Compound, Space group, Functional, Remark, Result
ZrTa3W4, Im-3m, ML-r2SCAN, -, bulk modulus 238 GPa
Pd2Si(11-21) on top of Si2As2O(100) (Cmc2_1), -, ML-r²SCAN+rVV10 with HSE06 band edges, this method failed a lab check, electron barrier 1.58 eV